ML-HSE06 predicts that ZnAs2F8 (P1) has an optical dielectric constant of 2.31.
ML-r2SCAN gives Os3Cd on amorphous ZrO2 (remark: a learned potential made the glass; this method failed a lab check) a Φ$_m$,eff of 4.08 eV.
ML-r2SCAN gives the (100) surface of RbAg2SeF (Pna21) an ionisation energy of 4.38 eV.
ML-HSE06 with spin–orbit coupling predicts that the interface of InAsP (P content 62.5%) with InGaP (In content 93.75%) (substrate: InAs(001)) (remark: this method failed a lab check) has a barrier height for electrons going from InAs$_{0.375}$P$_{0.625}$ to In$_{0.9375}$Ga$_{0.0625}$P of 0.17 eV.
ML-r2SCAN+rVV10 gives CsLaS$_2$ (R-3m) a m$_h$* of 1.49 m₀.
ML-r2SCAN predicts that Cu5ZnAl2 (R-3) has an electrical resistivity at 300 K of 4.9 μΩ-cm.
ML-r2SCAN predicts that the ZnV$_2$O$_6$(201) surface (C2/m) (from the bulk band edges) has an ionisation energy of 8.58 eV.
ML-r2SCAN+rVV10 with HSE06 band edges predicts that Mn on In's site in In3AlSb4 (I-42m) (in the growth that favours it most) (remark: further charges may be stable) has a formation energy (E$_F$ = E$_g$/2) of 0.53 eV.
ML-r2SCAN+rVV10 gives TiNi$_5$Bi$_2$ (I4/mmm) a predicted E$_g$ of 0.00 eV.
an ML model of a dielectric-dependent hybrid with spin–orbit coupling gives the junction between CaSnO3 and BiAlxSc1−xO3 (x = 0.25) (substrate: SrSnO3(001)) (remark: this method failed a lab check) a barrier height for electrons going from CaSnO$_3$ to BiAl$_{0.25}$Sc$_{0.75}$O$_3$ of 0.24 eV.
ML-LDA gives the Ti$_3$PdN(131) surface (Cmcm) a surface energy σ of 2.42 J m-2.
ML-r2SCAN predicts that Y3ScTi4O14 (C2/c) has a m$_h$* of 2.49 m₀.
ML-r2SCAN+U and HSE06 gives HgMn(AsO$_4$)$_2$ (C2/m) a static relative permittivity of 11.0.
ML-r2SCAN with HSE06's shift gives a-Se$_{0.53}$Ge$_{0.3}$Si$_{0.17}$ (remark: a learned potential made the glass; this method failed a lab check) a predicted optical band gap (Tauc) of 1.25 eV.
ML-r2SCAN gives a largely disordered Pb$_3$V/HfSiO$_4$ gate stack, with 2 O/nm² at the interface (remark: a learned potential made the glass; this method failed a lab check) a Φ$_m$,eff of 4.48 eV.
ML-r2SCAN gives the NaTi$_4$P$_8$(110) surface (F-43m) a WF of 4.49 eV.